# Neural-network predictions

Calculations on tetragonal ordered HfSc3Al0.75Ga0.25C3 (P4, no. 75) with ML-DFT-PBEsol yield a ρ_calc of 5.5 g/cc.
Calculations on triclinic ordered Cs0.5Rb0.5Mg2Cd2P3 (P-1, no. 2) with ML-LAK yield a ρ_calc of 4.0 g/cc.